# Surrogate-model predictions

Formula & Symmetry & Case & Method & Remark & E(0/−1) - E$_{VBM}$ [eV] \\
\hline
Sc$_2$CF$_2$ & P$\bar{3}$m1 & Mg atom occupying a Sc lattice site (Mg$_{Sc}$) & ML-r²SCAN+rVV10 with HSE06 band edges & further charges may be stable & 0.41 \\